Surrogate-model predictions

[ML-r2SCAN+rVV10] Al3Sc(111) on SrF2(111) (fluorite structure) (remark: this method failed a lab check: a work of adhesion's change between two substrates): interfacial cleavage energy = 0.43 J/m²
[ML-r2SCAN+rVV10] hexagonal LiPd(101̄0)/monoclinic Zn₂V₂O₇(110) interface (remark: this method failed a lab check: work of separation): work of separation (WoS) = 1.32 J/m²
[ML-r2SCAN+rVV10] Ir(001) on HfN(110) (rock salt structure) (remark: this method has passed no lab check, and failed one on pairs that react): interfacial cleavage energy = 5.27 J/m²
[ML-r2SCAN+rVV10] orthorhombic Pt₂Ge₃(100)/wurtzite-stannite Cu₂MgSiSe₄(110) interface (remark: this method failed a lab check: work of separation): work of separation (WoS) = 1.05 J/m²
[ML-r2SCAN+rVV10] P-6m2 MoC(10-10) on F-43m InP(111)B (remark: this method failed a lab check: work of separation): work of separation (WoS) = 2.13 J/m²
[ML-r2SCAN+rVV10] cubic FeNi₃(110)/fluorite-type HgF₂(111) interface (remark: this method failed a lab check: work of separation): work of separation (WoS) = 2.57 J/m²
[ML-r2SCAN+rVV10] hexagonal LaGa₂(101̄2)/C40 TaGe₂(0001) interface: work of separation (WoS) = 2.4 J/m²
[ML-r2SCAN+rVV10] rhombohedral GaF₃(011̄2)/rhombohedral NaLuS₂(101̄4) interface: work of separation (WoS) = 0.56 J/m²